Estimated by a model fitted to DFT

- wurtzite GaN, Mn on Ga's site next to Si on N's site: ML-predicted HSE06 binding energy with the Fermi level at mid-gap 1.27 eV
- zinc-blende GaAs (F-43m), nearest-neighbor pair of a N interstitial and a C interstitial: ML-estimated HSE06 (remark: shallow levels aren't counted) +1/0 level, VBM-referenced 0.71 eV
- Al (Fm-3m), vacancy-assisted Hf on Al sites (with V_Al), fcc: ML-estimated r2SCAN hopping barrier for long-range diffusion 1.78 eV
- InGaZnO4 (P2/m), F interstitial paired with the As-on-O substitution at nearest-neighbour distance, an ordered alloy: ML-estimated HSE06 stabilization energy of the pair in As_O(+5) + F_i(-1) → As_O–F_i(+4) 2.76 eV
- BeO, As atom at an interstitial site, q = +3, wurtzite: estimated HSE06 migration enthalpy 2.09 eV
- monoclinic ZrO2, single Li interstitial next to substitutional Ta on the Zr site: ML-estimated HSE06 pair binding energy at total charge -1 0.29 eV
- cubic Sc2O3 (Ia-3), V_O defect and Cl substituting for O on neighbouring sites: surrogate HSE06 (remark: shallow levels aren't counted) +3/+2 charge-state transition energy above the VBM 3.46 eV
- silicon, Mg on Si's site next to interstitial Mn: ML-HSE06 (remark: shallow levels aren't counted) ε(+1/0) measured down from the conduction band edge 0.64 eV
- HfO2 (Pca21), Ca_Hf substitution next to a Cu atom at an interstitial site: surrogate HSE06 (remark: shallow levels aren't counted) +1/0 ionization level above the VBM 1 eV
- InP (F-43m), C on P moving with a neighbouring V_P in the -2 charge state, zinc-blende: estimated r2SCAN hopping barrier for long-range diffusion 2.17 eV
- rutile GeO2 (P42/mnm), Na on Ge's site next to interstitial Cr: ML-predicted HSE06 (remark: shallow levels aren't counted) ε(+1/0) referenced to the valence band edge 1.29 eV
- wurtzite AlN, Ti substituting for Al adjacent to Fe occupying one Al site: surrogate HSE06 binding energy for Fe_Al(0) + Ti_Al(+1) → Fe_Al–Ti_Al(+1) 0.05 eV
- NiSi (Pnma), W on Ni moving with a neighbouring V_Ni, orthorhombic: ML-predicted r2SCAN kinetic barrier to long-range diffusion 2.54 eV
- bulk 2H-MoS2, 1NN complex of Sn substituting for Mo with one F atom in place of a host S atom: surrogate HSE06 (remark: shallow levels aren't counted) ε(0/-1) above the valence band maximum 0.26 eV
- 4H-SiC, one In atom in place of a host Si atom as a nearest neighbour of Te at a site normally held by Si: estimated HSE06 defect-pair binding energy for In_Si(-1) + Te_Si(0) → In_Si–Te_Si(-1) 0.11 eV
- HfSiO4 (I41/amd), single Al atom replacing Si and the Ag_Hf substitutional defect side by side: surrogate HSE06 (remark: shallow levels aren't counted) ε(0/-1) referenced to the valence band edge 0.79 eV